Surrogate-model predictions

Q: What does ML-estimated DFT-r2SCAN give for vacancy-mediated Ti diffusion on the C sublattice in cubic carbon (C) (space group Fd-3m, No. 227) (diamond-cubic, 1- charge state)?
A: The migration barrier is 7.66 eV.

Q: What does estimated DFT-HSE06 give for Mn interstitial migration in tetragonal zirconium dioxide (ZrO2) (space group P42/nmc, No. 137) (tetragonal, neutral charge state)?
A: The migration barrier is 1.54 eV.

Task: estimate the ML-DFT-r2SCAN result for Ru interstitial migration in cubic zinc(II) selenide (ZnSe) (space group F-43m, No. 216) (zinc-blende, neutral charge state).
Answer: migration barrier 0.88 eV

Q: What does ML-estimated DFT-r2SCAN give for K interstitial migration in tetragonal stannous oxide (SnO) (space group P4/nmm, No. 129) (tetragonal, 1+ charge state)?
A: The migration barrier is 0.57 eV.

Q: What does surrogate DFT-r2SCAN give for vacancy-mediated Pd diffusion on the N sublattice in cubic titanium mononitride (TiN) (space group Fm-3m, No. 225) (rock-salt)?
A: The migration barrier is 3.29 eV.

Task: estimate the ML-DFT-r2SCAN result for Ba migration by the vacancy mechanism in Rh (space group Fm-3m) (fcc, on Rh's site, paired with a vacancy of Rh).
Answer: migration barrier 2.28 eV

Task: estimate the ML-predicted DFT-r2SCAN result for vacancy-mediated Ga diffusion on the In sublattice in cubic indium(III) oxide (In2O3) (space group Ia-3, No. 206) (bixbyite, 3- charge state).
Answer: migration barrier 2.12 eV

Task: estimate the estimated DFT-HSE06 result for vacancy-mediated Se diffusion on the N sublattice in orthorhombic disilicon dinitride oxide (Si2N2O) (space group Cmc21, No. 36) (orthorhombic, 2+ charge state).
Answer: migration barrier 4.68 eV

Q: What does ML-DFT-r2SCAN give for W interstitial migration in hexagonal gallium(III) nitride (GaN) (space group P63mc, No. 186) (wurtzite, 4+ charge state)?
A: The migration barrier is 1.6 eV.

Q: What does ML-estimated DFT-r2SCAN give for Cd interstitial migration in hexagonal silicon carbide (SiC) (space group P63mc, No. 186) (4H, neutral charge state)?
A: The migration barrier is 1.01 eV.

Q: What does surrogate DFT-HSE06 give for Ag interstitial migration in tetragonal titania (TiO2) (space group P42/mnm, No. 136) (rutile, 3+ charge state)?
A: The migration barrier is 0.78 eV.

Q: What does ML-DFT-r2SCAN give for H migration by the vacancy mechanism in Ir (space group Fm-3m) (fcc, on Ir's site, paired with a vacancy of Ir)?
A: The migration barrier is 1.06 eV.